Q: What does ML-r²SCAN give for a neutral vacancy on the ruthenium sublattice (V_Ru) in RuTiSb in F-43m, #216 (Ru-rich conditions)?
A: The energy of formation is 0.7 eV.

Q: What does ML-r2SCAN+rVV10 give for a neutral Rh vacancy in O2RhS7 in C2/m (Rh-rich)?
A: The energy of formation is 2.9 eV.